* cubic RbI(100) with an orthorhombic GdScO3(100) overlayer: ML-r2SCAN+rVV10 (remark: this method failed a lab check) ideal work of separation 0.4 J m⁻²
* Al0.6875Ga0.3125As0.375Sb0.625–InAsP (P content 50%) heterointerface, (001) orientation, at the in-plane lattice constant of AlSb: ML-HSE06 + SOC (remark: this method failed a lab check) conduction band offset of InAs0.5P0.5 with respect to Al0.6875Ga0.3125As0.375Sb0.625 -0.9 eV
* Rh(111) on Y-ended YB2(11−21) (aluminium diboride structure): ML-r2SCAN+rVV10 (remark: this method failed a lab check) ideal work of separation 3.7 J m⁻²
* RuZrSc2 (space group Imm2, #44): ML-r2SCAN modulus of rigidity 53 GPa
* NiMnV4O12 (space group C2): ML-r2SCAN+U static k value 10
* a-Ga20Ge25Se6Si12Te37: ML-HSE06 (remark: a learned potential made the glass) estimated electronic band gap ignoring tail states 1.6 eV
* Ti3Co4Al8 (space group Fm-3m): ML-r2SCAN modulus of rigidity 103 GPa
* Cu2BaO2 (space group I4_1/amd, #141), H in an interstitial position (H(i)): ML-DD-RSH-CAM (remark: further charges may be stable) (0/-1) acceptor level above the valence band 2.8 eV
* Ru6WSc5(010) surface (space group Cmmm, #65): ML-r2SCAN work function 4.1 eV
* RuAl(110)/Ta2O5(110) stack: ML-r2SCAN+rVV10 (remark: this method failed a lab check) ideal work of separation 1.3 J m⁻²
* Mg2CaSb2 (space group I4/mmm, #139): ML-r2SCAN+rVV10 (remark: without LO-TO splitting) maximum zone-center phonon frequency (no LO-TO splitting) 277 cm^-1
* TlKSiTe5 (space group I4/mcm, #140), neutral vacancy on the Te sublattice (V(Te)), μ_Te at the Te-rich limit: ML-r2SCAN E_form 0.6 eV